Estimated by a model fitted to DFT

At the estimated HSE06 hybrid DFT level, a Be<sub>C</sub>-Ba<sub>C</sub> pair in carbon (Fd-3m) (remark: shallow levels aren't counted) shows a (1-/2-) thermodynamic transition level above the valence band edge of 3.63 eV.

At the ML-predicted HSE06 hybrid DFT level, a V<sub>B</sub>-Ca<sub>B</sub> pair in c-boron nitride shows a binding energy E<sub>b</sub> (Ca<sub>B</sub><sup>0</sup> + V<sub>B</sub><sup>0</sup> → (Ca<sub>B</sub>-V<sub>B</sub>)<sup>0</sup>, isolated defects minus complex) of 3.13 eV.

At the ML-estimated HSE06 hybrid DFT level, vanadium at an interstitial site neighboring substitutional tellurium in diamond cubic silicon shows a binding energy E<sub>b</sub> (Fermi energy at mid-gap, isolated defects minus complex) of 0.44 eV.

At the estimated HSE06 hybrid DFT level, a La<sub>Zr</sub>-Cd<sub>Zr</sub> pair in baddeleyite (zirconia) shows a binding energy E<sub>b</sub> (Fermi energy at the conduction band edge, isolated defects minus complex) of -0.15 eV.

At the ML-HSE06 hybrid DFT level, a Zr<sub>Al</sub>-W<sub>Al</sub> pair in α-alumina (remark: shallow levels aren't counted) shows a (2+/1+) thermodynamic transition level above the valence band edge of 4.57 eV.

At the estimated HSE06 hybrid DFT level, Ag on In's site next to Al on Zn's site in InGaZnO4 (P2/m) (an ordered alloy) shows a binding energy E<sub>b</sub> (Ag<sub>In</sub><sup>1-</sup> + Al<sub>Zn</sub><sup>1+</sup> → (Ag<sub>In</sub>-Al<sub>Zn</sub>)<sup>0</sup>, isolated defects minus complex) of 0.47 eV.

At the surrogate HSE06 hybrid DFT level, a Si<sub>In</sub>-Na<sub>In</sub> pair in CuAu-I ordered In<sub>0.5</sub>Ga<sub>0.5</sub>As (ordered mixed crystal) shows a binding energy E<sub>b</sub> (neutral pair from neutral constituents, isolated defects minus complex) of 1.12 eV.

According to ML-predicted HSE06 hybrid DFT, Lu on W's site next to a vacancy of W in 2H-WSe2 (P63/mmc) has a binding energy E<sub>b</sub> (Lu<sub>W</sub><sup>2-</sup> + V<sub>W</sub><sup>1-</sup> → (Lu<sub>W</sub>-V<sub>W</sub>)<sup>3-</sup>, isolated defects minus complex) of 0.78 eV.

At the ML-HSE06 hybrid DFT level, a V<sub>O</sub>-Ta<sub>In</sub> pair in cubic indium oxide shows a binding energy E<sub>b</sub> (Ta<sub>In</sub><sup>2+</sup> + V<sub>O</sub><sup>2+</sup> → (Ta<sub>In</sub>-V<sub>O</sub>)<sup>4+</sup>, isolated defects minus complex) of -1.39 eV.

At the ML-predicted r2SCAN meta-GGA level, Pd migration by the interstitial mechanism in AlAs (F-43m) (zinc-blende, charge +2) shows a migration barrier of 0.76 eV.

According to ML-predicted HSE06 hybrid DFT, a Ta<sub>Ga</sub>-Fe<sub>Ga</sub> pair in hexagonal gallium nitride has a binding energy E<sub>b</sub> (Fe<sub>Ga</sub><sup>1-</sup> + Ta<sub>Ga</sub><sup>1+</sup> → (Fe<sub>Ga</sub>-Ta<sub>Ga</sub>)<sup>0</sup>, isolated defects minus complex) of 0.92 eV.

At the ML-HSE06 hybrid DFT level, a Sn<sub>C</sub>-F<sub>C</sub> pair in 4H-silicon carbide shows a binding energy E<sub>b</sub> (F<sub>C</sub><sup>1+</sup> + Sn<sub>C</sub><sup>0</sup> → (F<sub>C</sub>-Sn<sub>C</sub>)<sup>1+</sup>, isolated defects minus complex) of 1.52 eV.

At the ML-HSE06 hybrid DFT level, a Sc<sub>Zr</sub>-Lu<sub>Si</sub> pair in zircon-type ZrSiO<sub>4</sub> shows a binding energy E<sub>b</sub> (neutral pair from neutral constituents, isolated defects minus complex) of 0.79 eV.

At the estimated HSE06 hybrid DFT level, Ca on Ga's site next to a vacancy of As in zinc-blende GaAs (F-43m) (remark: shallow levels aren't counted) shows a (0/2-) thermodynamic transition level below the conduction band edge of 0.28 eV.

According to estimated HSE06 hybrid DFT, a Mn<sub>i</sub>-In<sub>Ge</sub> pair in hexagonal germanium dioxide (remark: shallow levels aren't counted) has a (0/1-) thermodynamic transition level above the valence band edge of 5.1 eV.

According to ML-HSE06 hybrid DFT, In on Mg's site next to In on Mg's site in MgO (Fm-3m) has a binding energy E<sub>b</sub> (Fermi energy at mid-gap, isolated defects minus complex) of -0.5 eV.